Values estimated by a neural network (not first-principles results):

Ti₃AlN (110) on a BaAl₂Te₄ (100) substrate | ML-r²SCAN+rVV10 with HSE06 band edges (remark: this method failed a lab check) | electron barrier height 0.39 eV
Fm-3m Al(111) on P-4m2 InGaAs2(100) [zincblende (110)] | ML-r²SCAN+rVV10 with HSE06 band edges (remark: this method failed a lab check) | electron barrier height 0.02 eV